Machine-learning estimates, not calculations

| formula | theory | work per unit area to separate the interface into two free surfaces [J m⁻²] |
|---|---|---|
| Fd-3m YPt2(110)/P6_3/m Nb3Te4(10-10) stack | ML-predicted r2SCAN+rVV10 | 2.05 |